A fitted model's guesses for known or invented materials.

ML-r2SCAN run on orthorhombic Nb3P4 [Immm] finished: elastic constant (C66) = 122.9 GPa
ML-r2SCAN run on orthorhombic BiIn3Mg4 [Pmma] finished: rms Fermi velocity = 9.7 ×10⁵ m/s
ML-r2SCAN run on trigonal CaMgO2 [P3m1] finished: largest shear thickness coupling k2 = 27.4 %
ML-r2SCAN run on monoclinic In3PdY2 [Cm] finished: absorption of a small sphere in water (700 to 1350 nm) = 5.65 μm²/μm³
ML-r2SCAN+rVV10 run on MgO(100) covered by K2Se3(010) finished: interface dipole = -0.64 eV
ML-r2SCAN run on tetragonal AuRh6PtPd4Ni4 [P4/mmm] finished: colour CIELAB (L*) = 88.1
ML-r2SCAN run on HfZr2Cr3B3 [P212121] finished: hydrostatic bulk modulus = 156 GPa
ML-r2SCAN run on cubic CoSr3O4 [I-43m] finished: largest atomic moment = 2.48 μB